{"formula": "ordered Cd0.75Hg0.25Te", "sg": "P-43m", "case": "temperature: 300 K", "xc": "ML-r2SCAN+rVV10", "lattice thermal conductivity at a crystallite size of 100 nm [W/m·K]": 0.86}
{"formula": "Ca7Y14Se3O32", "sg": "Fd-3m", "case": "temperature: 300 K", "xc": "ML-r2SCAN", "lattice thermal conductivity at a crystallite size of 100 nm [W/m·K]": 2.65}
{"formula": "Zn3MnS4", "sg": "I-42m", "case": "temperature: 300 K", "xc": "ML-r2SCAN", "lattice thermal conductivity at a crystallite size of 100 nm [W/m·K]": 8.2}
{"formula": "SrZn2Al2N4", "sg": "Cm", "case": "temperature: 300 K", "xc": "ML-r2SCAN", "lattice thermal conductivity at a crystallite size of 100 nm [W/m·K]": 5.1}
{"formula": "Sr3CaSi12Pb4O36", "sg": "P2/c", "case": "temperature: 300 K", "xc": "ML-r2SCAN", "lattice thermal conductivity at a crystallite size of 100 nm [W/m·K]": 1.33}
{"formula": "CsMo2AuSe4O4", "sg": "C2/c", "case": "temperature: 300 K", "xc": "ML-r2SCAN", "lattice thermal conductivity at a crystallite size of 100 nm [W/m·K]": 0.60}
{"formula": "PbFeO(LaO3)", "sg": "Pnma", "case": "temperature: 300 K", "xc": "ML-r2SCAN+U", "lattice thermal conductivity at a crystallite size of 100 nm [W/m·K]": 1.77}
{"formula": "Sm2Fe4GeRh2SeO13", "sg": "Cc", "case": "temperature: 300 K", "xc": "ML-r2SCAN", "lattice thermal conductivity at a crystallite size of 100 nm [W/m·K]": 2.11}
{"formula": "RaFe3O5", "sg": "Cmcm", "case": "at 300 K", "xc": "ML-r2SCAN+U", "lattice thermal conductivity at a crystallite size of 100 nm [W/m·K]": 2.67}
{"formula": "ScSCl", "sg": "Pmmn", "case": "temperature: 300 K", "xc": "ML-r2SCAN+rVV10", "lattice thermal conductivity at a crystallite size of 100 nm [W/m·K]": 5.3}
{"formula": "AcAsO3", "sg": "P21/m", "case": "temperature: 300 K", "xc": "ML-r2SCAN", "lattice thermal conductivity at a crystallite size of 100 nm [W/m·K]": 2.22}
{"formula": "Y3ONSe2", "sg": "C2/m", "case": "at 300 K", "xc": "ML-r2SCAN", "lattice thermal conductivity at a crystallite size of 100 nm [W/m·K]": 3.35}
{"formula": "holmium orthoferrite (HoFeO3)", "sg": "R-3c", "case": "temperature: 300 K", "xc": "ML-r2SCAN", "lattice thermal conductivity at a crystallite size of 100 nm [W/m·K]": 2.41}
{"formula": "TeTa2O6", "sg": "Pbcn", "case": "temperature: 300 K", "xc": "ML-r2SCAN+U", "lattice thermal conductivity at a crystallite size of 100 nm [W/m·K]": 2.68}
{"formula": "Zn2CdS3", "sg": "Pnma", "case": "temperature: 300 K", "xc": "ML-r2SCAN+rVV10", "lattice thermal conductivity at a crystallite size of 100 nm [W/m·K]": 3.35}
{"formula": "Na4Ge2S6", "sg": "C2/m", "case": "temperature: 300 K", "xc": "ML-r2SCAN", "lattice thermal conductivity at a crystallite size of 100 nm [W/m·K]": 0.98}
{"formula": "Sc7WB24O48", "sg": "P1", "case": "temperature: 300 K", "xc": "ML-r2SCAN", "lattice thermal conductivity at a crystallite size of 100 nm [W/m·K]": 2.45}
{"formula": "Sr7Pt(BO3)6", "sg": "R-3", "case": "at 300 K", "xc": "ML-r2SCAN", "lattice thermal conductivity at a crystallite size of 100 nm [W/m·K]": 1.32}
{"formula": "LaMnNO", "sg": "P4/nmm", "case": "temperature: 300 K", "xc": "ML-r2SCAN", "lattice thermal conductivity at a crystallite size of 100 nm [W/m·K]": 6.4}
{"formula": "nickel metavanadate (NiV2O6)", "sg": "C2/m", "case": "temperature: 300 K", "xc": "ML-r2SCAN+U", "lattice thermal conductivity at a crystallite size of 100 nm [W/m·K]": 4.25}
{"formula": "KZnSb", "sg": "P63/mmc", "case": "temperature: 300 K", "xc": "ML-r2SCAN", "lattice thermal conductivity at a crystallite size of 100 nm [W/m·K]": 2.39}
{"formula": "BaBiSF4", "sg": "Fdd2", "case": "temperature: 300 K", "xc": "ML-r2SCAN", "lattice thermal conductivity at a crystallite size of 100 nm [W/m·K]": 0.73}
{"formula": "BaMg4Se5", "sg": "C2/m", "case": "temperature: 300 K", "xc": "ML-r2SCAN+rVV10", "lattice thermal conductivity at a crystallite size of 100 nm [W/m·K]": 1.17}
{"formula": "SrGa2Cu2B2O9", "sg": "P-1", "case": "at 300 K", "xc": "ML-r2SCAN", "lattice thermal conductivity at a crystallite size of 100 nm [W/m·K]": 2.21}
{"formula": "Cu(ClO4)2", "sg": "R-3", "case": "temperature: 300 K", "xc": "ML-r2SCAN+rVV10", "lattice thermal conductivity at a crystallite size of 100 nm [W/m·K]": 1.38}
{"formula": "InSnAsS", "sg": "P3m1", "case": "temperature: 300 K", "xc": "ML-r2SCAN+rVV10", "lattice thermal conductivity at a crystallite size of 100 nm [W/m·K]": 5.2}
{"formula": "Be2SnSiP4", "sg": "I-4", "case": "temperature: 300 K", "xc": "ML-r2SCAN", "lattice thermal conductivity at a crystallite size of 100 nm [W/m·K]": 12.1}
{"formula": "ScGaS3", "sg": "Pnma", "case": "temperature: 300 K", "xc": "ML-r2SCAN", "lattice thermal conductivity at a crystallite size of 100 nm [W/m·K]": 4.7}
{"formula": "ordered Ac2Se1.5S1.5", "sg": "P21", "case": "temperature: 300 K", "xc": "ML-r2SCAN+rVV10", "lattice thermal conductivity at a crystallite size of 100 nm [W/m·K]": 1.40}
{"formula": "Bi2CdO4", "sg": "P4/ncc", "case": "temperature: 300 K", "xc": "ML-r2SCAN", "lattice thermal conductivity at a crystallite size of 100 nm [W/m·K]": 1.65}
{"formula": "PoBaO3", "sg": "R3c", "case": "temperature: 300 K", "xc": "ML-r2SCAN", "lattice thermal conductivity at a crystallite size of 100 nm [W/m·K]": 1.25}
{"formula": "CuMg2GaTe4", "sg": "I-42m", "case": "temperature: 300 K", "xc": "ML-r2SCAN+rVV10", "lattice thermal conductivity at a crystallite size of 100 nm [W/m·K]": 3.21}